# Values estimated by a neural network for known or invented materials

Compound  Space group  Case  Functional  Remark  Result
La6BO6N3  Pm  -  ML-DFT (r2SCAN)  -  static relative permittivity 29.4
La$_2$In$_2$Ge$_3$  C2/m, No. 12  -  ML-r2SCAN, quasi-harmonic to first order  -  α$_V$/3 at 300 K (r2SCAN) 13.2 ×10⁻⁶ K⁻¹
CuInSnSe$_4$  I$\bar{4}$, No. 82  -  ML-r2SCAN, quasi-harmonic to first order  -  α$_V$/3 at 300 K (r2SCAN) 10.4 ×10⁻⁶ K⁻¹
CaGe$_4$As$_4$S$_{16}$  R$\bar{3}$, No. 148  -  ML-DFT (r2SCAN)  without LO-TO splitting  highest optical phonon frequency at Γ 440 1/cm
amorphous Si85Ta15 oxide  -  -  ML-DFT (r2SCAN)  a learned potential made the glass  predicted band gap including tail states 4.47 eV
UWO$_6$(001) surface  P4$_2$/mcm, No. 132  -  ML-r2SCAN+U  -  IP 8.60 eV
LuFe2Ge2  I4/mmm  -  ML-DFT (r2SCAN)  -  plasma energy 4.02 eV
Ca$_4$V$_3$Pd$_3$N$_{12}$(0001) surface  R$\bar{3}$m, No. 166  -  an ML model of the study of adsorption in HSE06+D4 (starting from r2SCAN's structures)  -  energy of adsorption of chlorine from D4-corrected HSE06 -0.68 eV
a-Zr$_{24.9}$Y$_6$La$_{4.2}$O$_{65}$  -  -  ML-r2SCAN+rVV10  a learned potential made the glass  ΔE$_f$ -3.73 eV atom⁻¹
Ra$_6$TiO$_8$  Fm$\bar{3}$m, No. 225  antisite Ti on the Ra sublattice, at the defect's most favorable μ limit  ML-r2SCAN with HSE06 band edges  further charges may be stable  energy of defect formation with the Fermi level at the gap centre -0.74 eV
Al$_2$GaSn$_2$BiO$_{10}$(001) surface  Pmm2, No. 25  from the bulk band edges  ML-DFT (r2SCAN)  -  IP 6.15 eV
a-Ge$_{16.3}$Zn$_{11.1}$Si$_{5.2}$Sn$_{4.4}$O$_{63}$  -  -  ML-r2SCAN+rVV10  a learned potential made the glass  Young's modulus 75 GPa